ML estimates for materials that may not exist.

Formula	Space group	Method	Result
TbLaPt4	F-43m	ML-r2SCAN	ħω_p 3.29 eV
Ga4La2NiPt3	P-6m2	ML-r2SCAN	ħω_p 4.18 eV
As3VY	Pbcm	ML-r2SCAN	ħω_p 3.52 eV
Ag2NiZr5	C2	ML-r2SCAN	ħω_p 2.36 eV
Zr4NiAu	P4/mcc	ML-r2SCAN	ħω_p 2.54 eV
MgNi4S5	Amm2	ML-r²SCAN+rVV10	ħω_p 1.81 eV
Ru5TaTi4	P4/mmm	ML-r2SCAN	ħω_p 4.01 eV
GeTe3Y4	I4/mmm	ML-r²SCAN+rVV10	ħω_p 3.96 eV
Mg3Sr2Zr	P4/mmm	ML-r2SCAN	ħω_p 3.11 eV
HfMo2N2ThZr4	R-3m	ML-r²SCAN, from the Fermi surface	average plasma frequency 3.47 eV
Ag2As5Ba8Mo	Cm	ML-r2SCAN	ħω_p 0.74 eV
AgAsPd2	Cmcm	ML-r2SCAN	ħω_p 4.46 eV
IrPd6PtZr16	F222	ML-r2SCAN	ħω_p 2.16 eV
B6Mg2Ta	Pm-3m	ML-r2SCAN	ħω_p 5.51 eV
AuPd2RhY4	I4mm	ML-r2SCAN	ħω_p 5.18 eV
AlAu2Cu6	C2/m	ML-r2SCAN	ħω_p 7.23 eV
AlGa2Ge2NdPd7	P-43m	ML-r2SCAN	ħω_p 4.33 eV
S6Sn2TiV2	C2/m	ML-r2SCAN	ħω_p 1.51 eV
Ag3CaIn2	P6/mmm	ML-r2SCAN	ħω_p 5.70 eV
B3CuNb5	Pmc21	ML-r2SCAN	ħω_p 3.11 eV
Co3Y	P63/mmc	ML-r2SCAN	ħω_p 2.92 eV
Ga4Pd4Pt8Rh9Sc12	Pmmm	ML-r2SCAN	ħω_p 3.11 eV
Ir4La8Rh	R-3m	ML-r2SCAN	ħω_p 2.73 eV
BaCuRhSb2	P4/nmm	ML-r2SCAN	ħω_p 4.13 eV